Predictions of a model fitted to DFT (not simulated directly):

formula & space group & case & theory & result \\
\hline
TbS$_2$ & P2$_1$/c & temperature: 300 K & ML-DFT (r2SCAN) & lattice thermal conductivity κ$_{pure}$ of isotopically pure material 2.85 W/mK \\
HfAl$_2$O$_5$ & Pnma & - & ML-DFT (r2SCAN) & isotopically pure average lattice thermal conductivity at 300 K (r2SCAN, BTE) 7.9 W/mK \\